Surrogate-model predictions for possibly hypothetical materials (not first-principles results):

[ML-r²SCAN] Nb2Ru2SbAs (space group Pm): largest longitudinal piezoelectric stress constant = 1.0 C m⁻²
[ML-r²SCAN] barium zinc lead fluoride (BaZnPbF6) (space group P3): largest longitudinal piezoelectric stress constant = 1.5 C m⁻²
[ML-r2SCAN+U and HSE06] Sc2LuCrO6 (space group R3): largest longitudinal piezoelectric stress constant = 0.9 C m⁻²
[ML-r²SCAN] Cs6BaInCuCl12 (space group P-42c): largest longitudinal piezoelectric stress constant = 0.1 C m⁻²
[ML-r2SCAN+rVV10 and r2SCAN] Al3SbTe2Se (space group Pc): largest longitudinal piezoelectric stress constant = 0.2 C m⁻²
[ML-r²SCAN] K4Ga3Ge3O12I (space group P-43n): largest longitudinal piezoelectric stress constant = 0.1 C m⁻²
[ML-r²SCAN] In7LuGeO8 (space group F-43m): largest longitudinal piezoelectric stress constant = 0.5 C m⁻²
[ML-r2SCAN+rVV10 and r2SCAN] Pb4SiS6 (space group Cc): largest longitudinal piezoelectric stress constant = 1.5 C m⁻²
[ML-r²SCAN] intermetallic Hf2Fe2InBi (space group I-42d): largest longitudinal piezoelectric stress constant = 0.7 C m⁻²
[ML-r²SCAN] Ga8SbAs7 (space group F-43m): largest longitudinal piezoelectric stress constant = 0.3 C m⁻²
[ML-r2SCAN and HSE06] lanthanum thorium oxide (La2Th2O7) (space group P41212): largest longitudinal piezoelectric stress constant = 0.0 C m⁻²
[ML-r2SCAN+rVV10 and r2SCAN] Na6TaAsSe8 (space group P-4m2): largest longitudinal piezoelectric stress constant = 0.3 C m⁻²